# A fitted model's guesses for known or invented materials (not simulated directly)

ML-r2SCAN run on SiO₂/HfO₂ (amorphous, dipole layer: Al oxide, cation dose: 3.6×10¹⁴/cm²) (remark: a learned potential made the glass; this method failed a lab check; the HfO2 is largely crystalline) finished: gate threshold voltage shift = 0.20 V
ML-r2SCAN run on CaMgSe2 (Pnma), (201) surface finished: surface energy per unit area = 0.5 J/m²